- LaAlN<sub>2</sub> [C2]: ML-r²SCAN modulus of elasticity in shear 54 GPa